ML-HSE predicts that Mg on Zn's site in ZnAl2GeN4 in I-42m (remark: further charges may be stable) has a (0/−) acceptor level above the valence band of 4.38 eV.
ML-r²SCAN with HSE06 band edges predicts that a N dopant on a S site in Al4GeS4 in F-43m, no. 216 (remark: further charges may be stable) has a (0/−) acceptor level above the valence band of 0.69 eV.
ML-HSE gives a La-on-Se antisite in La2Se9Y4 in P4_2/mcm, no. 132 (remark: further charges may be stable) a (0/−) acceptor level above the valence band of 1.53 eV.
ML-DD-RSH-CAM predicts that a Li dopant on a Mg site in MgO3Si in Pbca, no. 61 (remark: further charges may be stable) has a (0/−) acceptor level above the valence band of 2.95 eV.